Neural-network predictions for possibly hypothetical materials (not calculations):

ML-r²SCAN with HSE06 band edges run on Nb₃Au contact on O-terminated diamond (001) (remark: this method failed a lab check) finished: Schottky barrier height for electrons = 3.21 eV
ML-r2SCAN run on RuSb on H-terminated diamond(111) finished: interface energy = -0.24 J/m2
ML-r2SCAN run on amorphous SiO2/HfO2 with an oxide layer of 50% Li and 50% Ga (remark: a learned potential made the glass; this method failed a lab check; the HfO2 is largely crystalline) finished: threshold voltage shift = -0.520 V
ML-r2SCAN run on Ba₄SiGe₃C₄ (space group P2), (110) slab finished: work function φ = 2.50 eV
ML-r2SCAN run on Y₁₁Al₁₀Ga₁₀WO₄₈ (space group P1̄) finished: low-frequency dielectric constant = 15.8
ML-r²SCAN with HSE06 band edges run on Sn₂OAs₂ (space group P1), Oᵢ, in the growth that favours it most (remark: further charges may be stable) finished: midgap formation energy = 1.00 eV
ML-HSE06 + spin-orbit coupling run on In₀.₇₅Ga₀.₂₅As₀.₄₃₇₅P₀.₁₈₇₅Sb₀.₃₇₅/GaAs heterojunction, strained to GaSb (001) (remark: this method failed a lab check) finished: valence band offset (first layer relative to the second layer) = -0.06 eV
ML-r2SCAN run on Ca₂Sc₂O₅ (space group P1̄) finished: electron effective mass m* = 1.39 m_0
ML-r²SCAN+rVV10 with HSE06 band edges run on Y₂Te₃ (space group C2/m), La(Y), in the growth that favours it most (remark: further charges may be stable) finished: midgap formation energy = 0.33 eV
ML-r²SCAN+rVV10 run on Al₂GeTe (space group I4̄2d) finished: G-modulus = 32.6 GPa
ML-r2SCAN run on Mg₅RhPd₆ (space group Immm) finished: bulk elastic modulus = 119 GPa
ML-r2SCAN run on Mo4Si (space group I4/mmm) finished: predicted Eg = 0.00 eV
ML-r²SCAN+rVV10 run on BaSrSb4Ir4 (space group I-42m), (102) surface finished: specific surface energy = 1.08 J/m2
ML-r²SCAN+rVV10 run on amorphous Zn57Ga35In8 oxide (remark: a learned potential made the glass) finished: E = 97 GPa
ML-r²SCAN with hybrid band edges run on amorphous Nb2Si2O9 on 4H-SiC (remark: a learned potential made the glass; this method failed a lab check) finished: conduction band offset (insulator relative to the semiconductor) = 0.47 eV
ML-r²SCANh run on CaNb₂Ga₂O₇ (space group Pbcn) finished: low-frequency dielectric constant = 15.8
ML-r2SCAN run on SrNi(SeO₃)₂ (space group C2/c), (100) slab, from the bulk band edges finished: ionization potential = 6.35 eV
ML-r2SCAN run on NbAl₆Mo₂ (space group C2/m) finished: E_f = -0.27 eV/atom
ML-r²SCAN+rVV10 run on ScPaSe₄ (space group P4/mmm) finished: electron effective mass m* = 2.77 m_0
ML-HSE06 + spin-orbit coupling run on GaAs/Cd₀.₈₁₂₅Zn₀.₁₈₇₅Se heterojunction, strained to In₀.₃₁₂₅Ga₀.₆₈₇₅As (110) (remark: this method failed a lab check) finished: valence band offset (first layer relative to the second layer) = 0.73 eV
ML-r2SCAN run on silver-germanium-arsenic glass (35 at.% Ag, 40 at.% Ge and 25 at.% As) (remark: a learned potential made the glass) finished: total dielectric constant (electronic + ionic) = 26.2
ML-r2SCAN run on LaY₆MoSi₈O₂₈ (space group P1), (010) slab finished: ionization potential = 4.60 eV
ML-r²SCAN with HSE06 band edges run on Rh₂Sn contact on Ge (111) (remark: this method failed a lab check) finished: Schottky barrier height for electrons = 0.68 eV
ML-r²SCAN+rVV10 run on LaGa₃O₆ (space group C2/c), (101) slab finished: ionization potential = 6.72 eV
ML-r2SCAN run on Mg₅Sn₁₈Pd₁₄ (space group Amm2) finished: plasma frequency = 3.99 eV
ML-r2SCAN run on V (space group P6₃/mmc), dilute Ba impurity finished: heat of solution ΔH_sol from the pure element = 5.54 eV
ML-HSE06 run on Cu₂MgMn₃O₈ (space group C2/m) finished: ε∞ = 7.65
ML-r2SCAN run on Mn₆Ni₅Zn (space group Cmmm) finished: plasma frequency = 4.28 eV
ML-r2SCAN run on Hf-Y-Ba-O glass (cation ratio Hf:Y:Ba = 40:31:29) (remark: a learned potential made the glass) finished: total dielectric constant (electronic + ionic) = 16.8
ML-r²SCAN+U and HSE06 run on InGaSiPbO₆ (space group P2₁) finished: low-frequency dielectric constant = 22.0
ML-r²SCAN with HSE06 band edges run on YScO₃ (space group Ibca), Zr(Sc), in the growth that favours it most (remark: further charges may be stable) finished: midgap formation energy = -1.62 eV
ML-HSE06 + spin-orbit coupling run on In0.5Al0.125Ga0.375As/AlAs0.5625P0.4375 on GaAs(001) (remark: this method failed a lab check) finished: valence band offset (first layer relative to the second layer) = 0.82 eV